ML estimates for real and hypothetical materials:

With ML-r²SCAN, we obtain for Fe3Pt on α-Ga2O3(0001) a specific interface energy γi of 2.14 J/m2.
Calculations on the V_F defect in Tl6Zn9BiRh3F39 [Cm, No. 8] with ML-r2SCAN with HSE06 band edges (remark: further charges may be stable) yield an E(1+/0) - E_VBM of 1.15 eV.
With ML-r²SCAN, we obtain for a (10-12)-oriented UReB3 surface [P6_3/mmc, No. 194] an E_surf of 2.87 J/m2.
Calculations on La3S4 on 6H-SiC(0001) with ML-r²SCAN yield a specific interface energy γi of 2.08 J/m2.
With ML-r²SCAN, we obtain for Bi in the Cu matrix (T = 400 K) an intergranular segregation free energy of -1.05 eV.
With ML-r²SCAN, we obtain for MgAg2ZnIn [P3m1, No. 156] a plasma frequency ωp of 6.52 eV.
With ML-r2SCAN+rVV10, we obtain for amorphous Y54W28Si12Sn6 oxide (remark: a learned potential made the glass) a density of 5.58 g/cc.
Calculations on NiFe2SnO6 [R3, No. 146] with ML-r2SCAN+U yield a predicted band gap Eg of 2.42 eV.
Calculations on the β-Al1.25In0.5Ga0.25O3/β-Ga2O3 interface (substrate: β-Al0.75Ga1.25O3(−201)) with an ML model of a dielectric-dependent hybrid + SOC (remark: this method failed a lab check) yield a conduction band offset ΔEc (positive if lower in the first layer) of -0.55 eV.
With ML-r2SCAN+rVV10 with HSE06 band edges, we obtain for the F_O defect in ScSbO4 [P2_1/c, No. 14] (remark: further charges may be stable) an E(1+/0) - E_VBM of 3.75 eV.
With ML-r2SCAN+rVV10, we obtain for non-crystalline La0.49Ta0.36Ca0.15Ox (remark: a learned potential made the glass) a Young's modulus E of 83 GPa.
With ML-r²SCAN, we obtain for MgCa2Sc2Ti2O10 [P21/c] (temperature: 300) a Tr(κL)/3 of the isotopically pure material at 300 K (BTE, r2SCAN functional) of 4.4 W/m·K.
With ML-r²SCAN, we obtain for a (100)-oriented Lu4As3S surface [I4/mmm, No. 139] a NH2 adsorption energy using the regularized-restored SCAN (r²SCAN) functional of -0.45 eV.
With ML-r²SCAN, we obtain for a (331)-oriented Ca6ZrSi4 surface [P-43m, No. 215] (from the bulk band edges) an IP of 3.16 eV.
With ML-r2SCAN+rVV10, we obtain for La4As3 [R-3m, No. 166] a formation energy per atom of -1.52 eV atom⁻¹.
Calculations on In0.625Al0.25Ga0.125As/Al0.5625Ga0.4375As0.375Sb0.625 on InP(001) with ML-HSE06 + SOC (remark: this method failed a lab check) yield a valence band offset ΔEv (positive if lower in the second layer) of -0.42 eV.